About these data: all values are estimated by a machine-learned model of the named method and are neither calculated nor measured. Some random noise has been added.

The predicted binding energy (positive if they attract) (between neutral defects) for Sc substituting for Ge next to H in an interstitial position in zinc-blende Si$_{0.5}$Ge$_{0.5}$ (F$\bar{4}$3m, an ordered alloy), using ML-estimated HSE06, is 2.12 eV.
The ML-estimated HSE06 result for the binding energy Eb (neutral defects, positive if bound) of a nearest-neighbor Hf_Si–Zn_i pair in β-silicon nitride is 0.70 eV.
Question: For TaB₂ on Si (111) with one Nb atom in an interstitial position at the interface (remark: an idealized interface), what is the segregation energy (best interface site versus semiconductor bulk, negative values favour pile-up) in ML-estimated r²SCAN? Answer: -2.3 eV.
Density functional theory with ML-estimated r²SCAN+rVV10 puts the film-substrate work of separation (including relaxation, with the impurity remaining on the surface where it is more stable) for Pt₃Sn (111) on MgF₂ (101) with C at an areal density of 13.8 nm^-2 where the two meet (remark: this method failed a lab check: a work of adhesion's change between two substrates) at about 0.3 J/m2.
ML-estimated HSE06 | S on O's site next to interstitial C in tetragonal SrTiO3 (I4/mcm) | Eb for neutral pair from neutral constituents (energy cost of separating the pair) | 0.27 eV
The ML-estimated r²SCAN+rVV10 number for the interfacial work of separation (both surfaces relaxed, impurity retained by the one that binds it more strongly) of the La (001)/YF₃ (010) boundary decorated with 8.4 atoms of C per square nanometre (remark: this method failed a lab check: a work of adhesion's change between two substrates) is 1.0 J/m2.
Applied to Li (110) in contact with N-terminated Ta₂N (1̄21̄1) across an interface containing Cl at a coverage of 0.17 ML (remark: not checked against measurements), ML-estimated r²SCAN gives the work of separation after relaxation as about 2.0 J/m2.
Note on nickel on the silicon site paired with an oxygen interstitial defect in zincblende Si0.5Ge0.5 (an ordered alloy): pair binding energy for neutral defects (isolated defects minus complex) with ML-estimated HSE06 is 0.09 eV.
